Approximate values from a learned model for materials that may not exist (not calculations).

We ran ML-r2SCAN on Y2AgSi3 [P6/mmm] and found that its TD is 422 K. When trigonal MgBe2N2(0001) on orthorhombic Ta3N5(110) is calculated with ML-r²SCAN+rVV10, the smallest cross-interface atomic separation is 1.7 Å. When RbNa2Mg2F7 [I4/mmm] is calculated with ML-r²SCAN with spin–orbit coupling, the valence-band spin-splitting coefficient α is 0.000 eV Å. We ran ML-r²SCAN+rVV10 on La4FTe2S [P2/m] and found that its mean atomic volume is 28 Å^3/atom.